Estimates, from a fitted model

Columns: ML-estimated rigidity [gigapascals]; ML-estimated heat conductivity [W m⁻¹ K⁻¹]
Ca3I2O2, 19.6, 2.51
Al8Mn4Sr (I4/mmm, No. 139), 64, 7.9
CoRb2P4H2N4O, 24.5, 1.87
Ni3Ir2B2, 83, 11.8
DyCoGe, 61, 2.87
C4GaSiTi6, 134, 26.8
Pt2MoSe5, 18.7, 3.35
V2.8Mo0.2Si, 91, 14.1